Calculated results with some random noise added

Crystal, System, Functional, Result
bixbyite Sc2O3, N substituting for O next to N in place of one O atom, approximate HSE06, "complex binding energy, N_O(-1) + N_O(-1) → N_O–N_O(-2) -0.25 eV"
diamond cubic Si, substitutional Bi on the Si sublattice next to Se substituting for Si, approximate HSE06, transition level above valence band (+1/0) 0.99 eV